| Compound | Space group | System | Functional | Remark | Result |
|---|---|---|---|---|---|
| Ga(010)/Al2O3(100) (β-gallia type) | - | - | ML-r2SCAN+rVV10 with HSE06 band edges | - | Schottky barrier to the conduction band 3.32 eV |
| Ti2Ga on ZnO(0001) | - | - | ML-r2SCAN | - | γ_int -3.75 J/m^2 |
| KNiO2(001) slab | P2_1/c | - | ML-r2SCAN+rVV10 | - | ionization potential 3.41 eV |
| Fe2Ni2Ir(001) slab | P2/m | - | ML-r2SCAN | - | surface energy 2.37 J/m^2 |
| amorphous Ge34Ga66 | - | - | ML-r2SCAN+D3 | a learned potential made the glass | formation energy -0.38 eV atom⁻¹ |
| C10H4F4O2 | P-1 | - | ML-r2SCAN+rVV10 | - | K0 14.1 GPa |
| K2IBr5 | P-1 | (001) surface | ML-r2SCAN+rVV10 | - | ionization potential 6.42 eV |
| SrAu2In5(123) slab | Immm | - | ML-RPBE | - | DFT-RPBE adsorption energy E_ads of C 3.96 eV |